1. Pd5Pt5Cu2 in C2/m: ML-DFT (r2SCAN) electron-phonon resistivity at 300 K 16.2 micro-ohm cm
2. Rh₄La₃ in R-3: ML-DFT (r2SCAN) electron-phonon resistivity at 300 K 132 micro-ohm cm
3. Pd₆NiHf in P4/mmm: ML-DFT (PBEsol) electron-phonon resistivity at 300 K 19.5 micro-ohm cm
4. Li₃B₂Mo₆ in P6/mmm: ML-DFT (r2SCAN) electron-phonon resistivity at 300 K 27.3 micro-ohm cm
5. Tb2Sc6PdAl9 in P6/mmm: ML-DFT (r2SCAN) electron-phonon resistivity at 300 K 49 micro-ohm cm
6. Al₃Cu₂Ba in P6/mmm: ML-DFT (r2SCAN) electron-phonon resistivity at 300 K 16.4 micro-ohm cm
7. Rb10Ag3O4 in R-3m: ML-DFT (r2SCAN) electron-phonon resistivity at 300 K 55 micro-ohm cm
8. BeCaC in P6₃/mmc: ML-DFT (r2SCAN) electron-phonon resistivity at 300 K 38.6 micro-ohm cm
9. CuMnZrP in I4₁/amd: ML-DFT (r2SCAN) electron-phonon resistivity at 300 K 59 micro-ohm cm
10. Ni₄CaB in P6/mmm: ML-DFT (r2SCAN) electron-phonon resistivity at 300 K 16.0 micro-ohm cm
11. AlZn₂Au₆Ag in P4/mmm: ML-DFT (r2SCAN) electron-phonon resistivity at 300 K 9.9 micro-ohm cm
12. Bi₃VZr₃ in R3m: ML-DFT (PBEsol) electron-phonon resistivity at 300 K 112 micro-ohm cm
13. Sn2MnGa in Fm-3m: ML-DFT (PBEsol) electron-phonon resistivity at 300 K 27.4 micro-ohm cm
14. CuIrHf₂ in P2₁/m: ML-DFT (r2SCAN) electron-phonon resistivity at 300 K 39.2 micro-ohm cm
15. ZnAu₂La₃ in P2₁/m: ML-DFT (r2SCAN) electron-phonon resistivity at 300 K 140 micro-ohm cm
16. Zr3SiO in Cmcm: ML-DFT (r2SCAN) electron-phonon resistivity at 300 K 42.2 micro-ohm cm
17. Al₄PtNi₃ in P4/mmm: ML-DFT (r2SCAN) electron-phonon resistivity at 300 K 8.9 micro-ohm cm
18. Hf2TaN3 in P-3m1: ML-DFT (r2SCAN) electron-phonon resistivity at 300 K 23.6 micro-ohm cm
19. AgZn₁₇Sc₂Mg₄La in Pc: ML-DFT (r2SCAN) electron-phonon resistivity at 300 K 34.3 micro-ohm cm
20. InBa in Pm-3m: ML-PBEsol + spin-orbit coupling electron-phonon resistivity at 300 K 49 micro-ohm cm
21. HgMoZr₂ in P4/mmm: ML-DFT (r2SCAN) electron-phonon resistivity at 300 K 30.5 micro-ohm cm
22. GaRu₂Sc₈ in Imm2: ML-DFT (r2SCAN) electron-phonon resistivity at 300 K 170 micro-ohm cm
23. Bi₂La₁₂SbS₃O₆ in I4/mmm: ML-DFT (r2SCAN) electron-phonon resistivity at 300 K 59 micro-ohm cm
24. Nb2RuAl3 in P63/mmc: ML-DFT (r2SCAN) electron-phonon resistivity at 300 K 46.4 micro-ohm cm